Learned estimates of DFT results (not simulated directly)

Within ML-r2SCAN+rVV10, Pb(001) on ZnAl2O4(001) (spinel structure) (remark: this method failed a lab check) is found to have a W_sep of 0.41 J/m². Pd(001) on Al-ended AlB2(0001) (aluminium diboride structure) was studied in ML-r2SCAN+rVV10 (remark: this method failed a lab check), where its W_sep equals 4.50 J/m². Within ML-r2SCAN+rVV10, the spinel-type MgAl₂O₄ (001)–Pt (111) interface (remark: this method failed a lab check) is found to have a W_sep of 0.91 J/m². the TaN-terminated ε-Fe2N-type Ta₂N (112̄1)–Ir (111) interface was studied in ML-r2SCAN+rVV10 (remark: this method failed a lab check), where its W_sep equals 5.25 J/m². Within ML-r2SCAN+rVV10, the Co-terminated FeSi-type CoSi (111)–Zr (0001) interface (remark: this method failed a lab check) is found to have a W_sep of 4.40 J/m². the ZrO₂ (001) (baddeleyite type)–Cd (0001) interface was studied in ML-r2SCAN+rVV10 (remark: this method failed a lab check), where its W_sep equals 0.56 J/m². the rock salt-type HfC (110)–Pt (111) interface was studied in ML-r2SCAN+rVV10 (remark: this method failed a lab check), where its W_sep equals 4.97 J/m². Within ML-r2SCAN+rVV10, the scheelite-type CaMoO₄ (112)–Pt₃Sn (111) interface (remark: this method failed a lab check) is found to have a W_sep of 0.62 J/m². the scheelite-type CaMoO₄ (001)–Ca (001) interface was studied in ML-r2SCAN+rVV10 (remark: this method failed a lab check), where its W_sep equals 1.62 J/m². Within ML-r2SCAN+rVV10, the Ta-terminated TaN (101̄1) (tungsten carbide type)–Rh (001) interface (remark: this method failed a lab check) is found to have a W_sep of 5.63 J/m². Within ML-r2SCAN+rVV10, the rock salt-type ZrC (110)–Re (0001) interface (remark: this method failed a lab check) is found to have a W_sep of 4.88 J/m². the berlinite-type GaPO₄ (011̄2)–Pd (111) interface was studied in ML-r2SCAN+rVV10 (remark: this method failed a lab check), where its W_sep equals 0.91 J/m². Within ML-r2SCAN+rVV10, the Zr-terminated 211 MAX-type Zr₂SnC (0001)–Pb (111) interface (remark: this method failed a lab check) is found to have a W_sep of 2.68 J/m². the FeSi-type RhSi (001)–W (110) interface was studied in ML-r2SCAN+rVV10 (remark: this method failed a lab check), where its W_sep equals 4.37 J/m². the orthorhombic perovskite-type LaScO₃ (100)–La (001) interface was studied in ML-r2SCAN+rVV10 (remark: this method failed a lab check), where its W_sep equals 1.49 J/m². Within ML-r2SCAN+rVV10, the rutile-type MgF₂ (100)–Os (0001) interface (remark: this method failed a lab check) is found to have a W_sep of 0.45 J/m².